Estimates for ideal, clean interfaces

formula  functional  remark  ideal work of separation [J m-2]
Pmc21 InGaN2(100) [wurtzite (11-20)] on Im-3 IrP3(100)  estimated r²SCAN+rVV10  -  2
lithium bromide (110)/yttrium oxide (110) interface  estimated r²SCAN+rVV10  -  1.1
yttrium dihydride (111)/Cu<sub>2</sub>HgSiS<sub>4</sub>(010) interface  estimated r²SCAN+rVV10  this method failed a lab check: work of separation  1.4
lanthanum(001) on a lanthanum aluminate (10−10) substrate  estimated r²SCAN+rVV10  this method failed a lab check: a work of adhesion's change between two substrates  1.3
beryllium(0001)/Sr<sub>2</sub>PdO<sub>3</sub>(001) interface  estimated r²SCAN+rVV10  this method failed a lab check: work of separation  1.1
IrGe(101)/tantalum monoboride (010) interface  estimated r²SCAN+rVV10  -  4.9
tantalum diboride (10-12)/bcc tungsten(100) interface  estimated r²SCAN+rVV10  -  6.4
I4/mmm HfH2(112) on I4/mmm TiAl3(001)  estimated r²SCAN+rVV10  -  2.4
cubic zirconia(110)/tetragonal hafnium oxide (100) interface  estimated r²SCAN+rVV10  -  3.5
4H silicon carbide (10-10)/SrZn<sub>2</sub>P<sub>2</sub>(10-11) interface  estimated r²SCAN+rVV10  -  1.3
SmRh(100)/Ti<sub>3</sub>AlN(111) interface  estimated r²SCAN+rVV10  -  4.3
sodium bromide (110)/lanthanum oxyfluoride (001) interface  estimated r²SCAN+rVV10  -  0.8
Sr<sub>2</sub>In<sub>2</sub>O<sub>5</sub>(100)/monoclinic alumina(100) interface  estimated r²SCAN+rVV10  -  1.1
orthorhombic strontium zirconate (010)/magnesium aluminate (100) interface  estimated r²SCAN+rVV10  -  2.4
Pm-3m LiTl(100) on Pm-3m HoRh(111)  estimated r²SCAN+rVV10  -  2.2
Al3Sc(111) on TaB(101) (CrB structure)  estimated r²SCAN+rVV10  this method has passed no lab check, and failed one on pairs that react  3.4